Properties predicted by machine learning for real and hypothetical materials (not simulated directly):

ML-r2SCAN+rVV10 gives the orthorhombic IrGe (011)/orthorhombic SrCO₃ (001) interface (remark: this method failed a lab check) a work of separation of 0.66 J/m².
ML-r2SCAN meta-GGA gives LiSbF4 [P213] a static permittivity of 9.8.
ML-HSE06 + SOC predicts that the junction between Cd₀.₂₅Mg₀.₇₅S₀.₉₃₇₅Se₀.₀₆₂₅ and In₀.₉₃₇₅Al₀.₀₆₂₅P, pseudomorphic on In₀.₃₁₂₅Ga₀.₆₈₇₅P(001) (remark: this method failed a lab check) has a hole barrier from the first layer into the second of -1.67 eV.
ML-r2SCAN with HSE06's shift gives amorphous Cu82Co9Al9 oxide (remark: a learned potential made the glass; this method failed a lab check) a predicted Tauc gap of 3.26 eV.
ML-HSE06 hybrid DFT predicts that the (001) face of YLiSe₂ [Pnma, no. 62] (from the bulk band edges) has an ionization energy of 6.22 eV.
ML-r2SCAN+rVV10 predicts that amorphous Si₀.₄₄Al₀.₃₅Y₀.₂₁O₁.₇₂ (remark: a learned potential made the glass) has a formation energy of -3.24 eV/atom.
ML-HSE06 + SOC predicts that the junction between Ge and In₀.₂₅Ga₀.₇₅As, pseudomorphic on GaAs(001) (remark: this method failed a lab check) has an electron barrier from the first layer into the second of -0.22 eV.
ML-HSE06 hybrid DFT gives CaMg4Al10Te20 [I-4] an energy of formation of -0.74 eV/atom.
ML-r2SCAN meta-GGA predicts that Bi₂ScInO₆ [P1̄, no. 2] has a hole mass of 2.68 m_e.
ML-r2SCAN meta-GGA gives Hf₂Al₃V₃Cr₃Ir₃Au₈ [P4mm, no. 99] a bulk modulus of 159 GPa.
ML-HSE06 + SOC gives the junction between GaAs₀.₅₆₂₅Sb₀.₄₃₇₅ and InP, pseudomorphic on In₀.₂₅Al₀.₇₅Sb(001) (remark: this method failed a lab check) a hole barrier from the first layer into the second of 0.64 eV.
ML-r2SCAN meta-GGA predicts that the (011) face of Zn₅SiAg₃IrRh [Pnma, no. 62] has a surface energy of 1.11 J/m2.
ML-r2SCAN+D3 predicts that amorphous Se₀.₃₆Te₀.₂₅Ge₀.₂₄Si₀.₁₅ (remark: a learned potential made the glass) has a predicted gap without tail states of 1.42 eV.
ML-r2SCAN meta-GGA predicts that the (221) surface of MgCd3 [Pm-3m] has a work function of 3.94 eV.
ML-r2SCAN meta-GGA gives Zr₄Se₅ [I4/m, no. 87] a shear modulus of 40.1 GPa.
ML-RPBE gives the (001) face of Zr₂MoHg [P4/nmm, no. 129] an adsorption energy of OH by RPBE of 0.48 eV.